{"compound": "amorphous Hf64Ba18La18 oxide", "method": "ML-r²SCAN+rVV10", "remark": "a learned potential made the glass", "Young's modulus [GPa]": 97}
{"compound": "PtCoO₂(0001) on Ag₂O₃(010)", "method": "ML-r²SCAN+rVV10", "remark": "this method failed a lab check", "work of separation [J/m²]": 5.0}
{"compound": "MoO2Cl", "space_group": "P4/mmm", "method": "ML-r²SCAN+rVV10", "predicted band gap [eV]": 0.0}
{"compound": "triclinic C₁₂H₁₁NO₄", "space_group": "#2", "method": "ML-DFT-HSE06", "predicted band gap [eV]": 3.2}